1. Ca6Nb4Si2Pt3 (space group Pmm2): ML-DFT-PBEsol phonon-limited resistivity at 300 K 71 μΩ cm
2. tetragonal BaVNiP2 (space group I-4m2, tetragonal): ML-DFT-r2SCAN phonon-limited resistivity at 300 K 72 μΩ cm
3. cubic Mn3NiN (space group Pm-3m, cubic): ML-DFT-PBEsol phonon-limited resistivity at 300 K 98 μΩ cm
4. orthorhombic YNiIn2 (space group Cmcm, orthorhombic): ML-DFT-r2SCAN phonon-limited resistivity at 300 K 23.1 μΩ cm
5. monoclinic Hf2V2N3 (space group C2/m, monoclinic): ML-DFT-r2SCAN phonon-limited resistivity at 300 K 39.8 μΩ cm
6. trigonal HfTi3Zn8 (space group P3m1, trigonal): ML-DFT-r2SCAN phonon-limited resistivity at 300 K 48 μΩ cm
7. YPdZn2 (space group Cmcm): ML-DFT-r2SCAN phonon-limited resistivity at 300 K 27.7 μΩ cm
8. monoclinic V36Re3C4N10 (space group C2/m, monoclinic): ML-DFT-r2SCAN phonon-limited resistivity at 300 K 59 μΩ cm
9. monoclinic La4Nd2Al9Si2B4 (space group C2/m, monoclinic): ML-DFT-r2SCAN phonon-limited resistivity at 300 K 61 μΩ cm
10. monoclinic Ga3Cu10Sn5Pd6 (space group P2_1/m, monoclinic): ML-DFT-r2SCAN phonon-limited resistivity at 300 K 14.4 μΩ cm
11. trigonal PmAl2Si2 (space group P-3m1, trigonal): ML-DFT-r2SCAN phonon-limited resistivity at 300 K 16.4 μΩ cm
12. monoclinic LiFeCo6Ir2Pt6 (space group Pm, monoclinic): ML-DFT-r2SCAN phonon-limited resistivity at 300 K 17.7 μΩ cm
13. rhombohedral PrCu3Si7 (space group R-3c, rhombohedral): ML-DFT-r2SCAN phonon-limited resistivity at 300 K 32.7 μΩ cm
14. rhombohedral MgZr16Be7B8N8 (space group R3m, rhombohedral): ML-DFT-r2SCAN phonon-limited resistivity at 300 K 35.0 μΩ cm
15. ScTi2Mn (space group P4/mmm): ML-DFT-r2SCAN phonon-limited resistivity at 300 K 48 μΩ cm
16. orthorhombic ZrTi3Ge12 (space group Pmmm, orthorhombic): ML-DFT-r2SCAN phonon-limited resistivity at 300 K 35.8 μΩ cm
17. rhombohedral Sc6WC6 (space group R-3, rhombohedral): ML-DFT-PBEsol phonon-limited resistivity at 300 K 65 μΩ cm
18. monoclinic Hf10Al3NiGe10 (space group Cm, monoclinic): ML-DFT-r2SCAN phonon-limited resistivity at 300 K 48 μΩ cm
19. Sr6Pd13Co4 (space group Im-3m): ML-DFT-r2SCAN phonon-limited resistivity at 300 K 28.4 μΩ cm
20. cubic HfTi7N8 (space group Fm-3m, cubic): ML-PBEsol + spin-orbit coupling phonon-limited resistivity at 300 K 17.8 μΩ cm
21. Ca2Ag6Al3 (space group C2): ML-DFT-r2SCAN phonon-limited resistivity at 300 K 27.5 μΩ cm
22. orthorhombic BaCu5Si3 (space group Cmcm, orthorhombic): ML-DFT-PBEsol phonon-limited resistivity at 300 K 30.0 μΩ cm
23. hexagonal YAuSn (space group P-6m2, hexagonal): ML-DFT-r2SCAN phonon-limited resistivity at 300 K 40.8 μΩ cm
24. tetragonal Fe7Si (space group P4/mmm, tetragonal): ML-DFT-PBEsol phonon-limited resistivity at 300 K 29.9 μΩ cm
25. Sr2CuCrSi2 (space group Fmmm): ML-DFT-r2SCAN phonon-limited resistivity at 300 K 72 μΩ cm
26. trigonal TmPaGeAu4 (space group P3m1, trigonal): ML-DFT-r2SCAN phonon-limited resistivity at 300 K 80 μΩ cm
27. cubic CrRu3 (space group Pm-3m, cubic): ML-DFT-PBEsol phonon-limited resistivity at 300 K 13.0 μΩ cm
28. tetragonal LuGe4N4 (space group P4/mmm, tetragonal): ML-DFT-r2SCAN phonon-limited resistivity at 300 K 32.0 μΩ cm
29. tetragonal Nb3W (space group P4/mmm, tetragonal): ML-PBEsol + spin-orbit coupling phonon-limited resistivity at 300 K 11.6 μΩ cm
30. orthorhombic Sc3Ga2B2 (space group Cmmm, orthorhombic): ML-DFT-r2SCAN phonon-limited resistivity at 300 K 30.4 μΩ cm
31. Mg3Zn2Bi5 (space group P63/mmc): ML-DFT-PBEsol phonon-limited resistivity at 300 K 55 μΩ cm
32. cubic Fe15Ir (space group Pm-3m, cubic): ML-DFT-PBEsol phonon-limited resistivity at 300 K 13.9 μΩ cm